Machine-learning estimates, not calculations

Compound  Symmetry  Case  Functional  Result
Si2N2O  Cmc21  Se at an O site paired with an extra, interstitial Co atom  ML-HSE06  binding energy (positive if they attract) (Se_O(0) + Co_i(-1) → Se_O–Co_i(-1)) 0.89 eV
zinc-blende GaAs  -  Be at a site normally held by Ga with one Nb atom in place of a host Ga atom as its nearest neighbour  surrogate HSE06  binding energy (positive if they attract) (Be_Ga(-1) + Nb_Ga(+2) → Be_Ga–Nb_Ga(+1)) 0.51 eV